Approximate values from a learned model for real and hypothetical materials:

With ML-r2SCAN+U+rVV10, we obtain for SmIrTeO₆ (space group Pm) (remark: 4f levels left out) an estimated band gap of 1.00 eV.
Calculations on Cdᵢ migration in CdGa₂GeAs₄ (space group I-42m) (ion charge: 2, path: the easiest) with ML-HSE06 on a learned potential's paths yield a migration barrier of 0.45 eV.
With ML-r2SCAN+rVV10 with HSE06 band edges, we obtain for β-W(100) on AlGaAs₂(100) [zincblende (110)] (remark: this method failed a lab check) an electron barrier of 0.81 eV.
Calculations on S₇₇In₂₃ glass with ML-r2SCAN+rVV10 (remark: a learned potential made the glass) yield a density of 3.35 g/cm³.
With ML-r2SCAN+rVV10, we obtain for the Ca₆AsP₂Cl₃ (11-1) surface (space group C2/m) (from the bulk band edges) an ionization energy of 3.80 eV.
With ML-r2SCAN meta-GGA, we obtain for the Li₂CuSbS₄ (101) surface (space group I-42m) an ionization energy of 5.20 eV.
With an ML model of the study of a defect (r2SCAN, against HSE06's band edges), we obtain for a beryllium interstitial defect (Beᵢ) in LiScAuAl (space group F-43m) (remark: further charges may be stable) a defect's formation energy in mid-gap, under the growth that favours it of 2.68 eV.
With ML-PBEsol+U, we obtain for SrWO₄ (strontium tungstate) (space group P2/c) (remark: without LO-TO splitting) a highest zone-center phonon frequency of 906 cm-1.
With ML-r2SCAN+rVV10, we obtain for the ClO₃F bilayer (remark: this method failed a lab check) a work of separation of 0.150 J/m².
Calculations on Te₆H₁₂MnN₈O₂ (space group C2/c) with ML-r2SCAN+rVV10 and HSE06 yield an electronic permittivity of 5.46.
Calculations on AlGaSe₃ (space group R-3m) with ML-r2SCAN+rVV10 yield a shear modulus of 20.0 GPa.
Calculations on V₂RhIr (space group Cmmm) with ML-r2SCAN, quasi-harmonic to first order yield a mean linear thermal expansion at 300 K by r2SCAN of 7.9 10⁻⁶/K.
Calculations on BiTcO₅ (space group P-1) with ML-r2SCAN+rVV10 (remark: without LO-TO splitting) yield a highest zone-center phonon frequency of 957 cm-1.
Calculations on PdPtSn (space group P21/m) with ML-r2SCAN meta-GGA yield a bulk modulus of 161 GPa.
Calculations on the GaTa₃O₉ (010) surface (space group Pmc2₁) (from the bulk band edges) with ML-r2SCAN meta-GGA yield an ionization energy of 8.21 eV.
Calculations on hafnium trialuminide/gallium antimonide (100) with ML-r2SCAN with HSE06 band edges (remark: this method failed a lab check) yield an electron barrier of 0.32 eV.